Estimates from a network trained on simulations for possibly hypothetical materials

a-Co34Ta33Ni33 (at.%); ML-r²SCAN (remark: a learned potential made the glass); density 12.50 g/cm³
Ca2CuNi5H6O12 [P2_1/c, monoclinic]; ML-r2SCAN and HSE06; electronic permittivity 3.77
MgPd2 [Fd-3m], Pd and Mg on each other's sites, charge: 0; ML-r²SCAN; energy to exchange two nearby atoms 1.29 eV
BeSiP2 [Pca2_1, orthorhombic], iron replacing silicon (Fe(Si)); ML-r2SCAN+rVV10 with HSE06 band edges (remark: further charges may be stable); transition level above valence band (0/-1) 0.76 eV
graphite contact to 1L-ZrS3; ML-r2SCAN+rVV10 with HSE06 band edges (remark: this method failed a lab check); electron barrier 0.16 eV
Ac2MgMnO6 [Fm-3m, cubic]; ML-r2SCAN+U; hole mass 2.26 m_e
NaSrP [P-62m, hexagonal]; ML-r2SCAN+rVV10; energy of formation -1.01 eV per atom
melt-quenched amorphous Al2O3–SiO2–Y2O3 (39.7 mol% Al2O3, 47.3 mol% SiO2, 13 mol% Y2O3); ML-r²SCAN (remark: a learned potential made the glass); predicted gap with tail states 4.47 eV
Ca2VN3 [Cmc21], N and Ca on each other's sites, charge: 0; ML-r²SCAN; energy to exchange two nearby atoms 6.87 eV
Mg(N3)2 [C2, monoclinic]; ML-r2SCANh; static permittivity 4.79
SrBe2O3 (110) [Imm2, orthorhombic]; ML-r²SCAN; ionization potential 4.86 eV
melt-quenched amorphous Ga16Se84 (at.%); ML-r2SCAN+D3 (remark: a learned potential made the glass); predicted gap without tail states 1.31 eV
Si (001) contacted by BaSi6, with interfacial Pt; ML-r2SCAN with HSE06 band edges (remark: this method failed a lab check); electron barrier 0.54 eV
Zn2GaAsN4 [I-4, tetragonal], vacancy on the nitrogen sublattice (V(N)); ML-r2SCAN with HSE06 band edges (remark: further charges may be stable); transition level above valence band (0/-1) 2.54 eV
ZnSe (001) contacted by ZrZn2; ML-r2SCAN with HSE06 band edges (remark: this method failed a lab check); electron barrier 1.04 eV
interface of InAlP (62.5% In) with Ge (substrate: Si0.5625Ge0.4375(001)); ML-HSE06 with spin–orbit coupling (remark: this method failed a lab check); electron barrier from the first layer into the second -0.08 eV